Machine-learning estimates for known or invented materials (not first-principles results)

amorphous La72Ca28 oxide by ML-r2SCAN+rVV10 (remark: a learned potential made the glass) -> density 5.43 g cm⁻³
amorphous Co0.6Fe0.18B0.22 by ML-r²SCAN (remark: a learned potential made the glass) -> density 8.07 g cm⁻³
amorphous Si0.47Ti0.2Ca0.19Al0.14O1.74 by ML-r2SCAN+rVV10 (remark: a learned potential made the glass) -> density 2.80 g cm⁻³
amorphous Si53Al47 oxynitride with 10% N by ML-r2SCAN+rVV10 (remark: a learned potential made the glass) -> density 2.69 g cm⁻³
amorphous Al47Y26Si14B13 oxynitride with 58% N by ML-r2SCAN+rVV10 (remark: a learned potential made the glass) -> density 3.66 g cm⁻³
amorphous As0.17Sb0.29Te0.1S0.44 by ML-r2SCAN+rVV10 (remark: a learned potential made the glass) -> density 4.34 g cm⁻³
amorphous Al0.48Si0.31Ba0.21O1.55 by ML-r2SCAN+rVV10 (remark: a learned potential made the glass) -> density 3.37 g cm⁻³
amorphous Zn0.52Ga0.27Mg0.21O1.14 by ML-r2SCAN+rVV10 (remark: a learned potential made the glass) -> density 4.89 g cm⁻³